Machine-learned estimates follow: all values approximate what the named method would give, and none is a calculation or measurement. Some random noise has been added.

For a system consisting of zinc-blende GaP containing S occupying one P site and In on the Ga sublattice as nearest neighbours, the ML-predicted HSE06 pair stabilization energy (energy saved by combining two neutral defects into a neutral complex) is 1.0 eV.
System: the nearest-neighbour pair of a single Ca atom replacing Si and the Cr-on-Ge substitution in SiGe; functional: ML-predicted HSE06; neutral complex binding energy: 2.2 eV.
Estimated relaxed work of separation for Pd(111)/Mo2C(101) (ζ-Fe2N structure) with N at a dose of 9.4e14 cm^-2 between film and substrate (remark: not checked against measurements) (ML-predicted r2SCAN): about 1.8 J/m².
The ML-predicted r2SCAN data give the interface segregation energy (referenced to the dopant inside the semiconductor, negative if the best interface site attracts it) for MoNi4 on Si(111) with Mg occupying one Si site at the interface (remark: an idealized interface) as -2.82 eV.
Checked the ML-predicted HSE06 binding energy (neutral pair relative to its separate neutral parts, positive if bound) for the Mn_Zr substitutional defect next to interstitial Ta in ZrSiO4 and got 8.8 eV.
We consider CuPd(110) on tugarinovite-type WO2(100) with 2.7e14 atoms/cm² of Cl where the two meet (remark: not checked against measurements), for which the ML-predicted r2SCAN work of adhesion (energy per area to part the interface into relaxed surfaces, leaving the impurity where the energy is lower) is about 0.3 J/m².
The ML-predicted r2SCAN result for the dopant segregation energy of the C_Si substitutional defect at an interface site in the Ir2Si/Si(110) stack (remark: an idealized interface) is -0.2 eV.
Note that the ML-predicted HSE06 defect-pair binding energy (all species neutral, positive for attraction) for SiGe, ordered as zinc blende (the real alloy is random) with substitutional N on the Ge site sitting right next to the N_Ge substitutional defect is 1.5 eV.
For a system consisting of Ni(001) on TiO2(110) (rutile structure) with 1.4e15 atoms/cm² of C where the two meet (remark: not checked against measurements), the ML-predicted r2SCAN relaxed work of separation is 0.6 J/m2.
Note on Y(0001) bonded to polar orthorhombic hafnia-type HfO2(210) with 11.4 atoms of Cl per square nanometre in between (remark: not checked against measurements): separation energy per unit area (after relaxation, impurity kept on the side that minimizes the energy) with ML-predicted r2SCAN is about 1.4 J/m².
The relaxed work of adhesion for W(110) in contact with ZrN(001) (rock salt structure) across an interface containing H at 0.17 monolayer coverage (remark: this method has passed no lab check, and failed one on pairs that react), according to ML-predicted r2SCAN+rVV10, is 3.0 J/m2.
The ML-predicted r2SCAN data give the segregation energy (final minus initial energy as the dopant leaves the semiconductor interior for the best interface site) for a single Se atom replacing Si at the interface of amorphous Y0.6B0.4O1.5 on Si(001) (remark: an idealized interface; a learned potential made the glass) as about -1.5 eV.
The value we adopt for the ML-predicted HSE06 pair stabilization energy (energy saved by combining two neutral defects into a neutral complex) of the nearest-neighbour configuration of the Pd_i defect and the Nb_i defect in In2O3 (Ia-3) is 1.8 eV.
The ML-predicted HSE06 binding energy (energy released when two neutral defects form a neutral pair) for the Zr-on-Ge substitution and the Cl interstitial in adjacent positions in the Ge lattice is 2.39 eV.
